The numbers that follow are not calculations or measurements: all are machine-learned estimates of what the specified method would give. Some random noise has been added.

For reference, the ML-estimated HSE06 pair binding energy for Y occupying one Ga site and the Al_Ga substitutional defect in adjacent positions in the GaAs lattice (remark: all defects neutral) is 0.6 eV.
As for the Pb(111)-on-Nb-ended aluminium diboride-type NbB2(0001) interface carrying Ti at 6.7 atoms per nm² (remark: not checked against measurements), the relaxed separation energy per unit area with ML-estimated r2SCAN comes out at 2.4 J/m².
Note on the Ni(111)/ZrN(110) (rock salt structure) interface after the addition of 7.9e14 H atoms per square centimetre (remark: this method has passed no lab check, and failed one on pairs that react): relaxed interfacial work of separation with ML-estimated r2SCAN+rVV10 is about 2.3 J/m2.
Entry for an interface holding an amount of F equivalent to 1/4 ML between Rh(111) and monazite-type LaPO4(010) (remark: not checked against measurements): ML-estimated r2SCAN work of adhesion (energy per area to part the interface into relaxed surfaces, leaving the impurity where the energy is lower) = 0.9 J/m².
Within ML-estimated HSE06, the binding energy (drop in energy from two distant neutral defects to one neutral pair) for an extra N atom between lattice sites and the Zn_i defect side by side in SnO comes to 1.56 eV.
In this work, the stepwise interstitial binding energy for a vacant site bordered by four Si in substitutional positions in Ge after capturing a single Zn interstitial (remark: all defects neutral) at the ML-estimated HSE06 level is about 4.7 eV.
